Rough figures, taken from calculations and perturbed at random

[approximate hybrid DFT (HSE06)] Y2O3 (space group Ia-3), Ni migration by the interstitial mechanism, bixbyite, charge +2, unpaired electrons: 2: three-dimensional migration energy = 1.52 eV
[approximate hybrid DFT (HSE06)] corundum (Al2O3), Ca_Al-Zr_Al complex: (2-/1-) CTL above the VBM = 7.68 eV
[approximate hybrid DFT (HSE06)] wurtzite GaN, C_N-H_i complex: association energy (C_N¹⁻ + H_i¹⁺ -> (C_N-H_i)⁰, energy released on pairing) = 0.95 eV
[approximate hybrid DFT (HSE06)] monoclinic HfO2, Y_Hf-Cu_i complex: association energy (neutral pair from neutral constituents, energy released on pairing) = 4.65 eV